# Approximate values from a learned model for possibly hypothetical materials (not simulated directly)

crystal	space group	case	functional	change of the net moment by a vacancy [μB]
AlFe14Mn	Cmmm	neutral iron monovacancy	ML-r²SCAN	-1.710
LiZnN	P21/c	neutral N vacancy	ML-r²SCAN	0.137